Surrogate-model predictions

surrogate r²SCAN+rVV10 run on tetragonal LuVO4(110) on an orthorhombic Li2PdO2(011) substrate finished: W_sep = 0.48 J/m^2
surrogate r²SCAN+rVV10 run on Fm-3m PtIn2(110) on I-4 Ni3P(110) finished: W_sep = 2.14 J/m^2
surrogate r²SCAN+rVV10 run on I4/mmm MoSi2(101) on Fm-3m YSe(100) finished: W_sep = 2.16 J/m^2
surrogate r²SCAN+rVV10 run on Pm-3m KHgF3(110) on Pn-3m SiC2N4(100) finished: W_sep = 0.74 J/m^2
surrogate r²SCAN+rVV10 run on cubic SrPd2(111) on a rhombohedral NdAlO3(10-11) substrate (remark: this method failed a lab check: work of separation) finished: W_sep = 1.44 J/m^2
surrogate r²SCAN+rVV10 run on cubic ZrN(100) on an ε-Cu15Si4(110) substrate finished: W_sep = 2.37 J/m^2
surrogate r²SCAN+rVV10 run on monoclinic CuAl(001) on a cubic BaS(100) substrate (remark: this method failed a lab check: work of separation) finished: W_sep = 1.01 J/m^2
surrogate r²SCAN+rVV10 run on cubic Ir(100) on a cubic Cu3TaSe4(100) substrate (remark: this method failed a lab check: work of separation) finished: W_sep = 1.59 J/m^2
surrogate r²SCAN+rVV10 run on P-3m1 SiTe2(01-11) on R-3m KLaO2(10-14) (remark: this method failed a lab check: work of separation) finished: W_sep = 0.42 J/m^2
surrogate r²SCAN+rVV10 run on hexagonal YB2(11-20) on a cubic KBr(110) substrate (remark: this method failed a lab check: work of separation) finished: W_sep = 0.58 J/m^2
surrogate r²SCAN+rVV10 run on cubic KCl(110) on a cubic AlP(110) substrate finished: W_sep = 0.39 J/m^2
surrogate r²SCAN+rVV10 run on orthorhombic PtF4(010) on a cubic Rb2O(110) substrate finished: W_sep = 2.44 J/m^2
surrogate r²SCAN+rVV10 run on hexagonal YSi2(11-20) on a full-Heusler Co2FeSi(111) substrate finished: W_sep = 4.1 J/m^2
surrogate r²SCAN+rVV10 run on orthorhombic LaFeO3(110) on a trigonal ZrSe2(0001) substrate finished: W_sep = 0.33 J/m^2
surrogate r²SCAN+rVV10 run on Fd-3m ZrMo2(110) on P6/mmm MgB2(0001) finished: W_sep = 5.54 J/m^2
surrogate r²SCAN+rVV10 run on B2 PrHg(110) on a rhombohedral KPrO2(10-14) substrate (remark: this method failed a lab check: work of separation) finished: W_sep = 0.71 J/m^2
surrogate r²SCAN+rVV10 run on tetragonal MoSi2(110) on a cubic TlBr(110) substrate (remark: this method failed a lab check: work of separation) finished: W_sep = 0.92 J/m^2
surrogate r²SCAN+rVV10 run on body-centered cubic Mo(110) on a 413 MAX phase AlTi4N3(0001) substrate finished: W_sep = 5.78 J/m^2
surrogate r²SCAN+rVV10 run on tetragonal Pt2Si(100) on a cubic ScAl3(100) substrate finished: W_sep = 3.49 J/m^2
surrogate r²SCAN+rVV10 run on fcc Cu(111) on an orthorhombic Ag2O3(110) substrate (remark: this method failed a lab check: work of separation) finished: W_sep = 3.54 J/m^2
surrogate r²SCAN+rVV10 run on trigonal Zr5Te6(10-11) on a rock-salt ThGe(100) substrate finished: W_sep = 0.89 J/m^2
surrogate r²SCAN+rVV10 run on α-CaF2(110) on a monoclinic LaTaO4(001) substrate finished: W_sep = 1.46 J/m^2
surrogate r²SCAN+rVV10 run on tetragonal Nb5Ge3(110) on a hexagonal BaAg5(0001) substrate finished: W_sep = 2.38 J/m^2
surrogate r²SCAN+rVV10 run on cubic CuI(100) on an orthorhombic KAuO2(010) substrate finished: W_sep = 0.27 J/m^2